crystal, space group, functional, N(EF) [per eV per atom]
Hf8GeBS6, P4/mmm, ML-r2SCAN, 0.325
Sc3ZrN3, Cm, ML-r2SCAN, 0.297
V3W5Cu2, P-3, ML-r2SCAN, 0.627
YSc2TiAs4, P2/m, ML-r2SCAN, 0.291